Machine-learning estimates, not calculations

Q: What does ML-predicted HSE06 give for the first-neighbour pair formed by In on the Hf sublattice and the As-on-O substitution in monoclinic HfO2 in P21/c (remark: shallow levels aren't counted)?
A: The +2/+1 ionization level above the VBM is 2.43 eV.